Estimated by a model fitted to DFT

According to surrogate r2SCAN+rVV10, R32 Ni3S2(01-12) on Pnma ScAlO3(100) (remark: this method failed a lab check: work of separation) has a work of separation of 0.96 J/m².
According to surrogate r2SCAN+rVV10, pyrite-type CuS₂(100)/face-centered cubic Ni(110) has a work of separation of 2.8 J/m².
According to surrogate r2SCAN+rVV10, CrB-type NiB(010)/marcasite-type NiSb₂(010) has a work of separation of 1.51 J/m².
According to surrogate r2SCAN+rVV10, rhombohedral RbIO₃(11-20)/rhombohedral KErTe₂(10-14) has a work of separation of 0.56 J/m².
According to surrogate r2SCAN+rVV10, Pnnm In4Se3(010) on I-42d CdSnAs2(100) has a work of separation of 0.24 J/m².
According to surrogate r2SCAN+rVV10, perovskite YScO₃(100)/cubic La₂O₃(110) has a work of separation of 1.6 J/m².
According to surrogate r2SCAN+rVV10, orthorhombic BaTiO₃(010)/tetragonal BaCu₂O₂(001) has a work of separation of 0.91 J/m².
At the surrogate r2SCAN+rVV10 level, orthorhombic perovskite-structured YAlO₃(100) covered by Y(0001) (remark: this method failed a lab check: a work of adhesion's change between two substrates) shows a work of separation of 2.02 J/m².
According to surrogate r2SCAN+rVV10, Im-3m Nb(111) on Fm-3m Ni(100) has a work of separation of 4.5 J/m².
According to surrogate r2SCAN+rVV10, pyrochlore Bi₂Ru₂O₇(100)/tetragonal Mo₅Ge₃(100) has a work of separation of 2.72 J/m².
At the surrogate r2SCAN+rVV10 level, I41/amd LuVO4(100) on Cmcm CaSO4(001) shows a work of separation of 0.51 J/m².
At the surrogate r2SCAN+rVV10 level, orthorhombic perovskite-structured LaScO₃(001) covered by Cu(001) (remark: this method failed a lab check: a work of adhesion's change between two substrates) shows a work of separation of 1.25 J/m².